Learned estimates of DFT results for materials that may not exist (not first-principles results).

Within ML-GGA-PBEsol, triclinic Ga3Al10O17 (001) (P-1) is found to have a specific surface energy of 0.2 J/m^2.
Within ML-r2SCAN+rVV10, a Bi(0001)/S-ended Ti2SC(0001) stack (remark: this method failed a lab check) is found to have an ideal work of separation of 0.7 J/m^2.
tetragonal La2Ag2In (P4/mbm) was studied in ML-r2SCAN meta-GGA, where its estimated band gap equals 0.0 eV.
rhombohedral Ni3Si4 (R-3m) was studied in ML-r2SCAN meta-GGA, where its electrical resistivity at 300 K equals 9 μΩ·cm.
Within ML-r2SCAN+rVV10 with HSE06 band edges, a cubic Nb(110)/cubic BN(100) stack, lattice match 2 (remark: this method failed a lab check) is found to have a φBn of 2.7 eV.
Within ML-r2SCAN+rVV10, a film of hexagonal PbI2(0001) [4H polytype] on cubic ThN(100) (remark: this method failed a lab check) is found to have an ideal work of separation of 1.0 J/m^2.
Vacancy-mediated palladium self-diffusion in trigonal Pd3As2Se8 (P-3m1) (ion charge: 2, path: the easiest) was studied in ML-HSE06 on a learned potential's paths, where its migration energy equals 1.4 eV.
AgYTi2O6 (Pmc21) was studied in ML-HSE06, on the structure from r2SCAN, where its ion-clamped dielectric constant from the HSE06 hybrid functional equals 5.4.